# Machine-learning estimates for known or invented materials (not simulated directly)

[ML-DFT-r2SCAN] trigonal Cs12RaSn5F12 (space group P3m1): modulus of rigidity (G) = 8.6 GPa
[ML-DFT-r2SCAN] (131) monoclinic Ta5ZrC6 surface (space group C2/m): work function = 3.38 eV